Neural-network predictions (not simulated directly):

film of Nb$_3$Rh on Si(110), with S segregated at the interface; ML-r2SCAN with HSE06 band edges (remark: this method failed a lab check); electron barrier: 0.42 eV
film of LaNi$_3$ on H-terminated diamond(111); ML-r2SCAN with HSE06 band edges (remark: this method failed a lab check); electron barrier: 3.34 eV
film of AuGa$_2$ on F-terminated diamond(001); ML-r2SCAN with HSE06 band edges (remark: this method failed a lab check); electron barrier: 1.29 eV
film of NbPd$_3$ on Si(001); ML-r2SCAN with HSE06 band edges (remark: this method failed a lab check); electron barrier: 0.56 eV
film of TiRu on Ga$_2$AsP(001); ML-r2SCAN with HSE06 band edges (remark: this method failed a lab check); electron barrier: 0.93 eV
film of ScNi$_2$ on In$_2$AsP(001); ML-r2SCAN with HSE06 band edges (remark: this method failed a lab check); electron barrier: -0.22 eV
film of Zr$_2$Ag on diamond(110); ML-r2SCAN with HSE06 band edges (remark: this method failed a lab check); electron barrier: 4.36 eV
Pt7Cu on ZnS(001); ML-r2SCAN with HSE06 band edges (remark: this method failed a lab check); electron barrier: 1.57 eV
film of Mo$_3$Ga on SiGe(001); ML-r2SCAN with HSE06 band edges (remark: this method failed a lab check); electron barrier: 0.63 eV
V2C on 4H-SiC(000-1); ML-r2SCAN with HSE06 band edges (remark: this method failed a lab check); electron barrier: 1.47 eV
film of YRh on F-terminated diamond(110); ML-r2SCAN with HSE06 band edges (remark: this method failed a lab check); electron barrier: 0.87 eV
film of VFe on CdTe(110); ML-r2SCAN with HSE06 band edges (remark: this method failed a lab check); electron barrier: -0.06 eV
film of TiRe on BAs(001); ML-r2SCAN with HSE06 band edges (remark: this method failed a lab check); electron barrier: 1.06 eV
YB12 on CdTe(110); ML-r2SCAN with HSE06 band edges (remark: this method failed a lab check); electron barrier: 0.07 eV
film of PdTe on CdZnTe$_2$(001); ML-r2SCAN with HSE06 band edges (remark: this method failed a lab check); electron barrier: 1.08 eV
film of YAu on AlGaN$_2$(10$\bar{1}$0); ML-r2SCAN with HSE06 band edges (remark: this method failed a lab check); electron barrier: 1.77 eV